Rough figures, taken from calculations and perturbed at random

According to approximate HSE06 hybrid DFT, Be on Si's site next to interstitial O in 4H-SiC (space group P63mc) (remark: Be_Si–O_i can rearrange into a lower defect) has an Eb (Fermi level at the conduction band minimum, isolated defects minus complex) of -0.4 eV.
According to approximate HSE06 hybrid DFT, a nearest-neighbor H_i–V_Hf pair in monoclinic hafnia (space group P2_1/c, No. 14) has a charge-state transition level (-/3-) referenced to the VBM of 1.53 eV.
At the approximate HSE06 hybrid DFT level, a nearest-neighbor F_i–S_Si pair in diamond cubic silicon shows an Eb (Fermi level at the conduction band minimum, isolated defects minus complex) of 1.19 eV.
According to approximate HSE06 hybrid DFT, a nearest-neighbor N_O–Ga_Al pair in α-aluminum oxide (space group R-3c, No. 167) has an Eb (Ga_Al^{0} + N_O^{-} → (Ga_Al-N_O)^{-}, isolated defects minus complex) of 0.23 eV.